Compound & Method & Remark & Electron injection barrier [eV] \\
\hline
R-3m MoB2(10-14) on Pbcn MgNb2O6(100) & ML-r²SCAN+rVV10 with HSE06 band edges & this method failed a lab check & 1.5 \\
hexagonal Zr$_{5}$Si$_{3}$(10$\bar{1}$0) on a SrSnO$_{3}$(001) [P2$_{1}$2$_{1}$2$_{1}$] substrate & ML-r²SCAN+rVV10 with HSE06 band edges & this method failed a lab check & -0.1 \\